- Zn<sub>5</sub>Ga in Cmmm, no. 65: ML-r2SCAN real relative permittivity (n² − k²) at 633 nm -32.4